| compound | theory | remark | result |
|---|---|---|---|
| β-Al1.25Ga0.75O3–β-Al0.75In0.25GaO3 heterointerface, coherently strained to (−201)-oriented β-Ga2O3 | an ML model of a dielectric-dependent hybrid with spin–orbit coupling | this method failed a lab check | CBO (β-Al0.75In0.25GaO3 − β-Al1.25Ga0.75O3) -0.50 eV |
| Ba0.5Ca0.5Zr0.5Hf0.5O3–LaScO3 heterointerface, coherently strained to (001)-oriented Ba0.5Pb0.5Zr0.5Ge0.5O3 | an ML model of a dielectric-dependent hybrid with spin–orbit coupling | this method failed a lab check | CBO (LaScO3 − Ba0.5Ca0.5Zr0.5Hf0.5O3) 0.87 eV |
| La0.5Y0.5GaO3/NaSbO3 on SrTiO3(001) | an ML model of a dielectric-dependent hybrid with spin–orbit coupling | this method failed a lab check | CBO (NaSbO3 − La0.5Y0.5GaO3) -3.29 eV |
| SrSnO3–SrZrO3 heterointerface, coherently strained to (001)-oriented KTa0.75Sb0.25O3 | an ML model of a dielectric-dependent hybrid with spin–orbit coupling | this method failed a lab check | CBO (SrZrO3 − SrSnO3) 1.65 eV |
| NaNbO3/La0.5Y0.5Sc0.5Lu0.5O3 on SrTiO3(001) | an ML model of a dielectric-dependent hybrid with spin–orbit coupling | this method failed a lab check | CBO (La0.5Y0.5Sc0.5Lu0.5O3 − NaNbO3) 3.53 eV |
| BaZr0.5Ti0.5O3/PbHf0.25Ti0.75O3 on SrTiO3(001) | an ML model of a dielectric-dependent hybrid with spin–orbit coupling | this method failed a lab check | CBO (PbHf0.25Ti0.75O3 − BaZr0.5Ti0.5O3) -0.59 eV |
| Sr0.5Ca0.5SnO3–CaZrO3 heterointerface, coherently strained to (001)-oriented SrTiO3 | an ML model of a dielectric-dependent hybrid with spin–orbit coupling | this method failed a lab check | CBO (CaZrO3 − Sr0.5Ca0.5SnO3) 1.65 eV |
| K0.5Ag0.5NbO3–Sr0.5Pb0.5TiO3 heterointerface, coherently strained to (001)-oriented BaHf0.5Sn0.5O3 | an ML model of a dielectric-dependent hybrid with spin–orbit coupling | this method failed a lab check | CBO (Sr0.5Pb0.5TiO3 − K0.5Ag0.5NbO3) 0.41 eV |